Surrogate-model predictions for possibly hypothetical materials (not calculations)

amorphous MgO/Ta$_2$O$_5$-doped SiO$_2$ (12.2 mol% MgO and 1.5 mol% Ta$_2$O$_5$); ML-DFT (r2SCAN) (remark: a learned potential made the glass); static relative permittivity ε_r: 4.6
GaSb/In0.25Ga0.75As0.4375Sb0.5625 interface, coherently strained to (001)-oriented InP; ML-HSE06+SOC (remark: this method failed a lab check); conduction-band offset (In0.25Ga0.75As0.4375Sb0.5625 minus GaSb): -0.5 eV
Sr4Cu2Fe3In8Se2 (space group I4/mmm, tetragonal); ML-DFT (r2SCAN); rigidity modulus: 30 GPa
AgVP2Se6 (space group P1, triclinic); ML-r2SCAN+rVV10; m_h*: 1.9 m0